Crystal; Space group; Theory; Remark; Minimal lattice thermal conductivity (k_min) [W m-1 K-1]
orthorhombic RuDySi₂; #71; ML-DFT (r2SCAN); probably metallic, and in good metals electrons carry most of the heat; 0.96
hexagonal IrY₃Sr; #194; ML-DFT (r2SCAN); probably metallic, and in good metals electrons carry most of the heat; 0.379